ML estimates for real and hypothetical materials (not first-principles results):

[ML-DFT-r2SCAN] Ta7Al15Ga7Cu4Si [Cm]: estimated energy band gap = 0.00 eV
[ML-DFT-r2SCAN] amorphous Sb56Mg44 oxide (remark: a learned potential made the glass): estimated Eg including tail states = 2.81 eV
[ML-r2SCAN+rVV10] PuYRb2S4 [I-4c2]: compression modulus = 44.2 GPa
[ML-r2SCANh] Rb6Si2O7 [P21/c]: total (electronic + ionic) dielectric constant = 7.6
[ML-DFT-r2SCAN] CePt2AuAs [R-3m]: estimated energy band gap = 0.00 eV
[ML-r2SCAN+rVV10 with HSE06 band edges] InBiSe3 [R3m], point defect Mn_In (remark: further charges may be stable): (-/0) CTL above the VBM = 0.24 eV
[ML-r2SCAN+rVV10 with HSE06 band edges] Sb2S2Se [R-3m], point defect Sb_i, in the growth regime where the defect forms most readily (remark: further charges may be stable): formation energy with the Fermi level at midgap = 0.88 eV
[ML-r2SCAN with HSE06 band edges] V3Pd/AlGaN2 (10-10) interface (remark: this method failed a lab check): n-type Schottky barrier height = 1.60 eV
[ML-r2SCAN+rVV10 with HSE06 band edges] zinc-blende MgTe (110) with an orthorhombic SrHfO3 (010) overlayer, coincidence cell 2: valence band offset Ev(SrHfO3) − Ev(MgTe) = -2.58 eV
[ML-r2SCAN+rVV10] VNiSe2 [P-4m2]: plasma frequency = 1.50 eV
[ML-DFT-r2SCAN] Zn2Ge2As3P [C2]: total (electronic + ionic) dielectric constant = 14.2
[ML-r2SCAN+rVV10] ScYSrTe4 [P2/m], (0 0 1) surface plane: surface energy = 0.56 J/m²
[ML-r2SCAN with HSE06 band edges] In6S7 (hexaindium heptasulfide) [P21/m], point defect Cl_S (remark: further charges may be stable): (0/+) CTL above the VBM = 0.72 eV
[ML-r2SCAN with HSE06 band edges] W2Sn2Al2Ac4O17 [P21/c], point defect Al_Ac, in the growth regime where the defect forms most readily (remark: further charges may be stable): formation energy with the Fermi level at midgap = 2.35 eV
[ML-DFT-r2SCAN] Ti4OI3 [Pm-3m], neutral O vacancy, O-rich: formation energy E_f = 5.16 eV
[ML-DFT-r2SCAN] Mo3Ga on GaN(000-1): interfacial energy = 1.91 J/m²